Output of a DFT surrogate for known or invented materials

Q: What does ML-r2SCAN give for HfCO₃ (Pnma, No. 62)?
A: The static dielectric constant is 16.

Q: What does ML-r2SCAN give for Ti₃Ge₂Sb (P6₃/mmc, No. 194)?
A: The plasma frequency is 2.9 eV.

Q: What does ML-r2SCAN+rVV10 give for non-crystalline AsTeS (atomic ratio As:Te:S = 3:95:2) (remark: a learned potential made the glass)?
A: The formation energy is 0.1 eV/atom.

Task: estimate the ML-r2SCAN+rVV10 with HSE06 band edges result for BaS (100) grown on LaBr₃ (112̄0).
Answer: valence offset (film less substrate) 2.7 eV